Within ML-r2SCAN meta-GGA, a neutral O-site vacancy in TiCa2O3 (P42/mnm) (oxygen-rich environment) is found to have an energy of formation of 6.66 eV.

Within ML-r2SCAN+rVV10 with HSE06 band edges, a CoSn2 (101) (I4/mcm)/YSF (10-10) (P63/mmc) stack (remark: this method failed a lab check) is found to have an n-type barrier height of 0.79 eV.